Machine-learning estimates for possibly hypothetical materials (not simulated directly):

## tetragonal XeF2(211)/cubic LaN(100) interface, coincidence cell 2
ML-r²SCAN+rVV10 with HSE06 band edges results
valence band offset ΔEv (positive if lower in LaN): -2.2 eV

## amorphous Al58Au22In20 oxide
ML-r2SCAN results
remark: a learned potential made the glass
static dielectric constant: 11

## orthorhombic Y2OSe2 (Immm, No. 71), at 300 K
ML-r²SCAN+rVV10 results
lattice thermal conductivity without isotope scattering: 7 W/mK

## trigonal Bi2Mn2O7 (P3121, No. 152)
ML-r²SCAN+U results
effective mass (holes): 3.2 m₀

## MgVO4 (P-1), Mg migration by the vacancy mechanism, charge: 2, path: the easiest
ML-r²SCAN on a learned potential's paths results
activation barrier for hopping: 1.3 eV

## tetragonal Ni3Ti2Mg (P4/mmm, No. 123)
ML-r2SCAN results
formation energy from the elements: -0.3 eV atom⁻¹

## tetragonal Pm3Mg10P6Pt10 (I4/m, No. 87)
ML-r²SCAN, quasi-harmonic to first order results
αV/3 at room temperature (r2SCAN): 11 ppm/K

## triclinic ReCaBa2O6 (P-1, No. 2)
ML-r²SCAN+U results
CBM effective mass: 1.3 m₀

## monoclinic ZrSi2N4(001) (P21, No. 4)
ML-r2SCAN results
ionization potential (IP): 6.1 eV

## amorphous W80Zr20 oxynitride with 18% N
ML-r2SCAN results
remark: a learned potential made the glass
static dielectric constant: 15

## cubic TmMg(100)/ferroelectric orthorhombic ZrO2(100)
ML-r²SCAN+rVV10 results
remark: this method failed a lab check
ideal work of separation (W_sep): 2.6 J/m²

## tetragonal Ga5CuSe8 (P-42m, No. 111)
ML-r2SCAN results
static k value: 11